Machine-learning estimates for real and hypothetical materials (not simulated directly)

Crystal, Symmetry, Case, Functional, Defect formation energy [eV]
Y18Mn5GaSn7, P4/mmm, "neutral Mn vacancy, Mn-rich", ML-r2SCAN meta-GGA, 0.62
Ra₆C₂IBr₃, "C2/m, no. 12", "neutral bromine monovacancy (V_{Br}), Br-rich", ML-r²SCAN+rVV10, 4.07